Estimates from a network trained on simulations for possibly hypothetical materials (not simulated directly):

[ML-r2SCAN+rVV10] triclinic KNa5(C2O4)3 (space group #2): hole mass = 11.3 m_e
[ML-r²SCAN] ZnBe5Te6 (space group P3m1): hole mass = 0.48 m_e
[ML-r2SCAN and r2SCAN+rVV10] monoclinic CdAl2Te2Se2 (space group #5): electronic permittivity = 6.44
[ML-HSE] rhombohedral Sc12TaNb3C12O4 (space group #160): predicted band gap = 0.00 eV
[an ML model of the study of adsorption in HSE06+D4 (starting from r2SCAN's structures)] MgAl4C2N3 (space group Immm), (001) surface: adsorption energy of Cl by HSE06+D4 = -1.63 eV
[ML-r2SCAN+rVV10] Hf0.9Al0.1OxNy glass (N/(N+O) = 0.49) (remark: a learned potential made the glass): formation energy = -2.67 eV/atom
[ML-r²SCAN] hexagonal Ca4Ba3F14 (space group #189), (10-12)-oriented surface: surface energy = 0.60 J/m2
[ML-r²SCAN] ZrRhPtCu (space group Pmmm), (113) surface: work function = 4.54 eV
[ML-r2SCAN+U] triclinic Fe2Cu2AsP3O14 (space group #2): mean electron mass = 16.7 m_e
[ML-r²SCAN] B5C2N5 (space group P3m1), (01-12) surface, from the bulk band edges: ionization energy = 5.60 eV
[ML-r2SCAN+U] trigonal CoPtAsO6 (space group #163): plasma frequency = 1.38 eV
[ML-r2SCAN+rVV10] rhombohedral Fr4MgBr6 (space group #167), (11-26)-oriented surface: surface energy = 0.25 J/m2